1. Ba₂Cd₃O₁₈Zn₃ (P-1): ML-r2SCAN ε_inf 3.56
2. Na3ReAs3Br16 (C2/c): ML-HSE06 ε_inf 4.30
3. Ba₂LaNbO₆ (C2/m): ML-r2SCAN ε_inf 4.49
4. AgAlNa₂P₂ (Cmce): ML-r2SCAN electronic dielectric permittivity ε_el (r2SCAN meta-GGA) 7.70
5. HPS₃Tl (C2/m): ML-r2SCAN electronic dielectric permittivity ε_el (r2SCAN meta-GGA) 5.36
6. Cu₂GdO₄Sc (P-3m1): ML-r2SCAN ε_inf 5.11
7. Au₃Li₆Np₂O₁₈Te (Cm): ML-r²SCAN and HSE06 ε_inf 4.52
8. AgBaF₇Zr (Pnma): ML-HSE06 ε_inf 2.48
9. CuLaO₈SnZr₂ (P-1): ML-HSE06 ε_inf 4.12
10. P₂Te (C2): ML-HSE06 ε_inf 11.7
11. Ca(BrO3)2 (Cc): ML-HSE06 ε_inf 2.74
12. Co₄O₉Ta₂ (P-3c1): ML-r²SCAN+U and HSE06 ε_inf 4.54
13. Lu4Cu2O7 (P21/m): ML-r2SCAN electronic dielectric permittivity ε_el (r2SCAN meta-GGA) 4.53
14. BaO₆Se₂W (C2/c): ML-r2SCAN ε_inf 3.75
15. As₅Cd₂GaSSi₂Zn (P1): ML-HSEsol ε_inf 9.3
16. CdP₂Si chalcopyrite: ML-r2SCAN ε_inf 9.6
17. BaGa₄O₇ (C2/c): ML-r2SCAN ε_inf 3.17
18. Al₂BeHfN₄ (Pc): ML-r2SCAN ε_inf 5.08
19. UO2F2 (R-3m): ML-HSE06 ε_inf 2.66
20. PrMgSbSe (R-3m): ML-r2SCAN ε_inf 8.7
21. Br₅K₃Rb₂ (Fm-3m): ML-HSE06 ε_inf 2.37
22. Lu₂PbS₄ (Pnma): ML-r²SCANh ε_inf 6.86
23. Be₂Ge₃N₈Zr₂ (P3m1): ML-r2SCAN ε_inf 6.63
24. Ga₃LaO₆ (Pna2₁): ML-HSE06, on the structure from r²SCAN+U ε_inf 3.60